{"compound": "amorphous HfO₂-B₂O₃ (molar ratio 93:7)", "method": "ML-r²SCAN with HSE06's shift", "remark": "a learned potential made the glass; this method failed a lab check", "estimated Tauc bandgap Eg [eV]": 5.53}
{"compound": "amorphous Ta₀.₆₅Al₀.₂₆Sc₀.₀₉O₁.₆₄N₀.₃₄", "method": "ML-r²SCAN with HSE06's shift", "remark": "a learned potential made the glass; this method failed a lab check", "estimated Tauc bandgap Eg [eV]": 3.93}